Surrogate-model predictions

formula & symmetry & system & functional & migration barrier [eV] \\
\hline
GeO2 & P42/mnm & Br migration by the interstitial mechanism, rutile, charge -1 & surrogate HSE06 & 0.39 \\
Si & - & W diffusing interstitially, singly negative & surrogate r²SCAN & 1.51 \\
zircon-type ZrSiO$_4$ & - & As diffusing interstitially, net charge +5 & surrogate r²SCAN & 1.37 \\
wurtzite BeO & - & S diffusing interstitially, net charge 0 & ML-r²SCAN & 1.48 \\
β-Ga$_2$O$_3$ & - & W diffusing interstitially, net charge 0 & estimated r²SCAN & 1.25 \\
hexagonal BN & - & Pd diffusing interstitially, doubly positive & ML-r²SCAN & 0.41 \\
rock-salt TaC & Fm-3m & Mn–vacancy pair moving on the C sublattice & ML-r²SCAN & 5.55 \\
tetragonal SnO & - & Hf diffusing interstitially, singly positive & ML-r²SCAN & 1.06 \\
bixbyite Sc$_2$O$_3$ & - & Zr diffusing interstitially, doubly positive & ML-predicted HSE06 & 2.11 \\
3C-SiC & - & diffusion of the Mn$_\text{Si}$-V$_\text{Si}$ complex, doubly positive & surrogate HSE06 & 6.02 \\
fluorite-type CaF$_2$ & - & diffusion of the Sn$_\text{Ca}$-V$_\text{Ca}$ complex, net charge 0 & surrogate r²SCAN & 2.11 \\
rhombohedral LaAlO$_3$ & - & Sn diffusing interstitially, net charge +4 & surrogate r²SCAN & 2.16 \\